Output of a DFT surrogate

1. monoclinic titanium chromium oxide (Ti5CrO8) (C2/m): ML-HSE06 electronic permittivity 6.64
2. tetragonal silver molybdenum oxide (Ag4MoO5) (I-4): ML-HSE06 electronic permittivity 4.47
3. Nb2GaNi2IrO12 (Imm2): ML-HSE06 electronic permittivity 7.62
4. HfP2O7 (P21/c): ML-r2SCAN electronic permittivity 2.66
5. monoclinic indium bromide (InBr3) (C2/m): ML-HSE06 electronic permittivity 3.75
6. monoclinic lithium mercury aluminum sulfide (LiHg2AlS4) (C2/m): ML-r2SCAN electronic permittivity by r2SCAN 5.94
7. tetragonal Bi2DyO4Br (P4/mmm): ML-HSE06 electronic permittivity 5.13
8. monoclinic C4H10N4O2 (P2_1): ML-r2SCAN electronic permittivity by r2SCAN 2.54
9. cubic RbCN (P23): ML-r2SCAN electronic permittivity by r2SCAN 2.14
10. rhombohedral FeLuAs2O6 (R-3): ML-r2SCAN+U and HSE06 electronic permittivity 4.06
11. tetragonal potassium nitride (KN3) (I4/mcm): ML-HSE06 electronic permittivity 2.42
12. triclinic BaGeB2Se6 (P1): ML-r2SCAN electronic permittivity 6.83
13. cubic Al3Li2SbO8 (P4_332): ML-r2SCAN electronic permittivity by r2SCAN 3.04
14. rhombohedral beryllium oxide (BeO) (R3m): ML-r2SCAN electronic permittivity 2.93
15. rhombohedral cesium thallium chloride (CsTlCl2) (R-3m): ML-HSE06, on the structure from r2SCAN+rVV10 electronic permittivity in HSE06 3.02
16. orthorhombic lithium erbium zirconium oxide (LiErZr2O6) (Pmn2_1): ML-r2SCANh electronic permittivity 4.11
17. rhombohedral LiTlC2O6 (R-3): ML-r2SCAN electronic permittivity 3.41
18. triclinic hafnium niobium oxide (Hf15NbO32) (P1): ML-r2SCAN electronic permittivity 4.76
19. CdCa3Se4 (P-43m): ML-HSEsol electronic permittivity 3.96
20. monoclinic neodymium samarium gallium oxide (NdSmGa2O6) (P2_1/m): ML-HSE06 electronic permittivity 4.15
21. Ca2PbF6 (P-3m1): ML-HSE06 electronic permittivity 2.61
22. orthorhombic yttrium lanthanum oxide (Y3LaO6) (Pnma): ML-HSE06 electronic permittivity 3.88
23. orthorhombic lithium bismuth sulfide (LiBiS2) (Cmme): ML-HSE06 electronic permittivity 9.7
24. tetragonal Sr5OS4 (I4): ML-HSE06 electronic permittivity 4.07